Task: estimate the ML-r²SCAN with spin–orbit coupling result for GeSe [#59].
Answer: spin-splitting energy ΔE (VB) 0.00 meV